- monoclinic BiBa5H9O8N2 (space group C2, No. 5): ML-r²SCAN hole mass 5.3 m_e
- tetragonal AuCa8Sb5 (space group I-4, No. 82): ML-r2SCAN+rVV10 hole mass 0.83 m_e
- rhombohedral CsNC2O6 (space group R-3, No. 148): ML-r²SCAN hole mass 15.5 m_e
- tetragonal SrKIF2 (space group P41, No. 76): ML-r2SCAN+rVV10 hole mass 3.4 m_e
- monoclinic MoYBa2O6 (space group P21/c, No. 14): ML-r2SCAN+U hole mass 4.4 m_e
- rhombohedral SnGa2MgO6 (space group R-3, No. 148): ML-r²SCAN hole mass 3.07 m_e
- KZnRhSe3 (space group P21/m): ML-r²SCAN hole mass 1.48 m_e
- orthorhombic Ga9Zn4Se10S7 (space group Pcca, No. 54): ML-r²SCAN hole mass 3.3 m_e